Estimates, from a fitted model

The ML-estimated static dielectric constant of TbTiTaS6 (No. 60) is 50 (room temperature).